# Approximate values from a learned model for materials that may not exist

Formula & Symmetry & Method & Result \\
\hline
Ra2ScNpO6 & Fm-3m & ML-r²SCAN+U & mean electron mass 18.9 electron masses \\
(111)-oriented B$_{3}$GeIr$_{10}$ surface & Fm$\bar{3}$m, no. 225 & an ML model of the study of adsorption in HSE06 (starting from r²SCAN's structures) & adsorption energy of NH3 by HSE06 -1.20 eV \\